Sr10VZn7Se7O12 (space group P-1) by ML-DFT-r2SCAN => E-modulus 90 GPa
Ga₈La₁₆N₂₃Sb (space group P2, no. 3) by ML-r2SCAN+rVV10 => E-modulus 163 GPa
GaMg₈N (space group P-3m1, no. 164) by ML-DFT-r2SCAN => E-modulus 69 GPa
Pd8Si15S (space group P4mm) by ML-DFT-r2SCAN => E-modulus 120 GPa
Cl₄HgK₂ (space group Cmmm, no. 65) by ML-r2SCAN+rVV10 => E-modulus 20 GPa
Co6IrPt (space group P-6m2) by ML-DFT-r2SCAN => E-modulus 248 GPa
O₆RuTiZn (space group Cmmm, no. 65) by ML-DFT-r2SCAN => E-modulus 187 GPa
C₃Ge₆N₃Ti₄Zr₈ (space group P-3m1, no. 164) by ML-DFT-r2SCAN => E-modulus 250 GPa